compound	space group	case	functional	migration barrier [eV]
Bi2CaS2F4	No. 139	migration of the Ca vacancy, ion charge: 1, path: the easiest	ML-HSE06 on a learned potential's paths	1.74
YHgCu2S4	No. 121	Cu interstitial migration, ion charge: 1, path: the easiest	ML-r²SCAN on a learned potential's paths	0.18
Sn4BiS5	No. 79	S interstitial migration, path: the easiest	ML-r²SCAN+rVV10 on a learned potential's paths	0.45
HfTaSi	Ima2	Hf migration by the vacancy mechanism, path: the easiest	ML-r²SCAN on a learned potential's paths	2.44
Be3MgS4	No. 160	migration of the Mg vacancy, ion charge: 2, path: the easiest	ML-r²SCAN on a learned potential's paths	0.87
YZn2MoO6	P42/n	Mo migration by the vacancy mechanism, charge: 1, path: the easiest	ML-HSE06 on a learned potential's paths	2.34
Ag2GeS3	No. 9	migration of the Ag vacancy, ion charge: 1, path: the easiest	ML-HSE06 on a learned potential's paths	0.27
NaLa3In6Si6O30B3F	No. 160	migration of the F vacancy, ion charge: -1, path: the easiest	ML-r²SCAN+U on a learned potential's paths	2.73
Pd2SrSb2	No. 129	migration of the Sb vacancy, path: the easiest	ML-r²SCAN on a learned potential's paths	0.79
ZnSr2Sb2	No. 72	migration of the Zn vacancy, ion charge: 2, path: the easiest	ML-r²SCAN+rVV10 on a learned potential's paths	1.21
Ga3TlAs4	Cm	As migration by the vacancy mechanism, charge: -3, path: the easiest	ML-r²SCAN on a learned potential's paths	1.35
RhCoSb2	No. 51	migration of the Rh vacancy, path: the easiest	ML-r²SCAN on a learned potential's paths	2.04
SrAsO4B	No. 62	migration of the Sr vacancy, ion charge: 2, path: the easiest	ML-HSE06 on a learned potential's paths	1.78
Eu5As3F	No. 140	F interstitial migration, ion charge: -1, path: the easiest	ML-HSE06 on a learned potential's paths	0.62
Ga4As6PPd26	No. 123	migration of the Ga vacancy, path: the easiest	ML-r²SCAN on a learned potential's paths	1.94